Estimates for ideal, clean interfaces

Nb2AlC(0001)/Cu2CdSiTe4(103) / ML-predicted r2SCAN+rVV10 (remark: this method failed a lab check: work of separation) / work of separation: 2.97 J m-2
potassium hexachloropalladate(IV) (111)/Mg2PN3(100) / ML-predicted r2SCAN+rVV10 / work of separation: 0.78 J m-2
LaZn5(0001)/indium disilicate (110) / ML-predicted r2SCAN+rVV10 (remark: this method failed a lab check: work of separation) / work of separation: 1.76 J m-2
hafnium nitride (100)/bismuth ruthenate (100) / ML-predicted r2SCAN+rVV10 / work of separation: 3.27 J m-2
CoPt(100)/cubic zirconia(111) / ML-predicted r2SCAN+rVV10 (remark: this method failed a lab check: work of separation) / work of separation: 1.36 J m-2
cobalt disilicide (110)/ScPt(110) / ML-predicted r2SCAN+rVV10 / work of separation: 2.96 J m-2
tellurium(10-10)/zinc orthostannate (100) [spinel (110)] / ML-predicted r2SCAN+rVV10 / work of separation: 0.73 J m-2
tetragonal lead titanate (210)/RbLaO2(0001) / ML-predicted r2SCAN+rVV10 / work of separation: 0.61 J m-2
IrGe(011)/cobalt disilicide (110) / ML-predicted r2SCAN+rVV10 / work of separation: 3.22 J m-2
AlB2-type yttrium disilicide (10-10)/LaPt2(111) / ML-predicted r2SCAN+rVV10 / work of separation: 2.95 J m-2
F-43m ZnSe(111)B on P63/m AcCl3(10-10) / ML-predicted r2SCAN+rVV10 / work of separation: 0.24 J m-2
LiPb(10-11)/Cr3C(001) / ML-predicted r2SCAN+rVV10 / work of separation: 2.62 J m-2
copper tungsten sulfide (001)/potassium oxide (111) / ML-predicted r2SCAN+rVV10 / work of separation: 0.33 J m-2
SrSi6N8(010)/cubic carbon(100) / ML-predicted r2SCAN+rVV10 / work of separation: 3.52 J m-2
indium fluoride (10-14)/cesium tellurium chloride (110) / ML-predicted r2SCAN+rVV10 / work of separation: 0.56 J m-2
Hf3Ge2(110)/aluminum phosphate (10-10) / ML-predicted r2SCAN+rVV10 (remark: this method failed a lab check: work of separation) / work of separation: 1.61 J m-2
CuAu(101)/HgIn(01-12) / ML-predicted r2SCAN+rVV10 / work of separation: 1.74 J m-2
YZn(110)/potassium lutetium sulfide (0001) / ML-predicted r2SCAN+rVV10 (remark: this method failed a lab check: work of separation) / work of separation: 0.24 J m-2
LaPt2(100)/osmium(10-10) / ML-predicted r2SCAN+rVV10 / work of separation: 3.77 J m-2
niobium(110) deposited on osmium dioxide (110) / ML-predicted r2SCAN+rVV10 (remark: this method has passed no lab check, and failed one on pairs that react) / work of separation: 4.31 J m-2
lead(001) deposited on Sr-terminated strontium molybdate(IV) (001) / ML-predicted r2SCAN+rVV10 (remark: this method has passed no lab check, and failed one on pairs that react) / work of separation: 0.7 J m-2
rubidium hexachloroplumbate (110)/LaSb5O12(10-14) / ML-predicted r2SCAN+rVV10 / work of separation: 0.37 J m-2
Pm-3m HfIr3(110) on P63/mmc Mg(0001) / ML-predicted r2SCAN+rVV10 / work of separation: 3.81 J m-2
trinickel silicide (110)/PtAl(110) / ML-predicted r2SCAN+rVV10 / work of separation: 4.26 J m-2